# Values estimated by a neural network (not first-principles results)

ML-DFT (r2SCAN) predicts that the yttrium rhodium telluride Y2Rh5Te2 (No. 123) has a plasma frequency of 3.21 eV.